Estimates, from a fitted model

# ML-estimated Young modulus [gigapascals]; ML-estimated highest phonon frequency [cm⁻¹]; ML-estimated formation enthalpy [eV/atom]
Y2NbZnP2 = 165 354 -1.17
cubic Lu3(SiPt3)2 (Im-3m) = 195 344 -1.15
Ti0.22F0.33Ge0.44V0.01N = 126 1004 -0.86
Ti0.18V0.82C = 474 730 -0.62
orthorhombic Na3FeN2 (Ibam) = 71 711 -0.27
Y0.8Yb0.2Mg2Sb2 = 76 264 -0.79
SnN1.6O0.4 = 251 912 -0.17
Ir3C = 381 525 -0.01
cubic Pd0.91Fe0.09 (Fm-3m) = 160 217 -0.07
S7PCe3 = 71 509 -1.87
Pr0.7Er0.3 = 44.6 129 -0.07
Hf2CoN = 252 550 -1.09
HfZrTaNbCrN5 = 410 658 -1.40
Ti0.78Mo0.22C = 486 697 -0.83
Ba0.92Ni4Sb7.9Sn4.1 = 110 208 -0.31
Mg8N = 66 435 -0.22
Ti3AlN2 = 299 589 -1.44
Ti0.54Ta0.22V0.228Mn0.012C = 478 740 -0.81
Li2S0.93Te0.07 = 71 422 -1.51
CrC2 = 285 1144 0.20
Zr2MnSb2N = 151 459 -0.91
Ti0.9Ta0.1 = 100 262 -0.01
Ba4Mo = 15.2 135 0.15